Estimates, from a fitted model

Columns: ML-estimated linear thermal expansion coefficient [10⁻⁶/K]; ML-estimated highest zone-center phonon frequency [cm⁻¹]; ML-estimated mean atomic volume [Å³]; ML-estimated room-temperature thermal conductivity [W/(cm K)]; ML-estimated Debye temperature [kelvin]
Ti0.52Ta0.48O0.94: 7.2, 590, 11.55, 0.144, 482
Pt0.9Ir0.1 intermetallic: 8.8, 180, 14.93, 0.452, 237
Be2.7Cd0.3Al2Si6O18: 0.2, 1200, 11.75, 0.079, 762
rubidium pentafluoroaluminate: 26.0, 640, 17.72, 0.0159, 274
Fe2N0.6514O0.0066C0.262: 17.7, 810, 9.82, 0.059, 453
I2O7: 28.8, 910, 14.39, 0.056, 275
Fm-3m MnH2: 18.3, 1400, 7.54, 0.145, 535
holmium thiophosphate: 11.2, 580, 22.7, 0.0204, 270
KDy(WO4)2: 10.3, 930, 13.19, 0.0289, 316
Mo0.11V0.89 intermetallic: 8.6, 290, 13.99, 0.245, 386
YPSe3Te: 12.5, 450, 27.9, 0.0145, 184
Ni2GdSi2C: 10.0, 630, 13.69, 0.177, 420
HoAl13 intermetallic: 17.4, 340, 17.80, 0.469, 434
lanthanum silicide (LaSi12): 7.7, 480, 18.95, 0.215, 487
Zr1.5Hf0.5CS: 8.3, 560, 15.07, 0.310, 533
Y3Nb2N6: 9.0, 740, 13.51, 0.096, 510
RbSmW2O8: 10.5, 920, 13.98, 0.0246, 307
YRhSi2: 10.8, 400, 17.02, 0.165, 389
S8V7: 14.1, 380, 14.55, 0.055, 442
Ti15Zr3SiN13: 8.6, 610, 11.38, 0.163, 680
Li2IrO2: 17.6, 620, 9.95, 0.073, 358
Dy3Tb4As3O18: 6.7, 870, 13.37, 0.0264, 403
molybdenum gold manganese carbide (Mo2AuMnC2): 8.8, 750, 12.41, 0.120, 370
V1.33Co0.67 intermetallic: 9.3, 330, 12.65, 0.167, 443